- KTi2F7 in I4/mmm: ML-r2SCAN+SOC conduction spin splitting coefficient α 0.0000 eV Å